Machine-learned estimates follow: all values approximate what the named method would give, and none is a calculation or measurement. Some random noise has been added.

The surrogate r2SCAN energy of segregation (dopant at the optimal interface site minus dopant in the semiconductor) for the Ga_Si substitutional defect at the W/Si(001) interface (remark: an idealized interface) is about -0.69 eV.
The predicted dopant segregation energy (best interface site relative to the semiconductor interior, negative if the interface is preferred) for substitutional Al at an interface site in the Yb3Si5/Ge(001) stack (remark: an idealized interface), using surrogate r2SCAN, is -0.65 eV.
The pair binding strength (energy by which the neutral pair lies below its separate neutral constituents) for a complex of substitutional B on the Si site and substitutional Au on the Ge site at nearest-neighbour separation in SiGe, ordered as zinc blende (the real alloy is random), according to surrogate HSE06, is about 0.0 eV.
The surrogate r2SCAN number for the bulk-to-interface segregation energy of N at a site normally held by Ge at the boundary between Ge(110) and a film of Ru2Si (remark: an idealized interface) is about -1.64 eV.
With surrogate r2SCAN+rVV10, the relaxed work of separation for rhombohedral trifluoride-type AlF3(01-12) covered first with 12.5 atoms/nm² of Cl and then with Ta(110) (remark: this method failed a lab check: a work of adhesion's change between two substrates) is 0.3 J/m2.
For Ti substituting for W and a single Pt adatom in adjacent positions in the monolayer WSe2 lattice (remark: all defects neutral), the defect-defect binding energy at the surrogate HSE06 level of theory is 1.6 eV.
In surrogate r2SCAN, the relaxed work of separation (impurity left on the energetically preferred surface) associated with Pd(111) on MoO2(-101) (tugarinovite structure) with 13.6 C atoms per square nanometre where the two meet (remark: not checked against measurements) is 0.4 J/m2.
[surrogate r2SCAN] The dopant segregation energy (best interface site relative to the semiconductor interior, negative if the interface is preferred) for one Mn atom in an interstitial position in the interfacial region of ScPt/SiGe(001) (remark: an idealized interface) is -2.1 eV.
The pairing energy (isolated neutral defects minus neutral pair, positive if bound) for one F atom in place of a host Si atom paired with an extra Nb atom between lattice sites at nearest-neighbour distance in SiGe, ordered as zinc blende (the real alloy is random), according to surrogate HSE06, is about 2.8 eV.
Modelling the Sn(100)/Nb2O5(111) (B-type pentoxide structure) boundary decorated with 9.9e14 Si atoms per square centimetre (remark: this method failed a lab check: a work of adhesion's change between two substrates) with surrogate r2SCAN+rVV10, one finds that the separation energy per unit area (after relaxation, impurity kept on the side that minimizes the energy) is about 1.2 J/m².
Estimated binding energy (drop in energy from two distant neutral defects to one neutral pair) for a single Ti atom replacing Sc and a single Li interstitial in adjacent positions in the Sc2O3 (Ia-3) lattice (surrogate HSE06): 1.0 eV.
For the Al4V complex in silicon (remark: all defects neutral), the total cluster binding energy at the surrogate HSE06 level of theory is about 4.7 eV.
Evaluating the neutral-pair binding energy for substitutional Si on the O site next to one Cl atom in an interstitial position in bixbyite In2O3 with surrogate HSE06 gives about 3.95 eV.
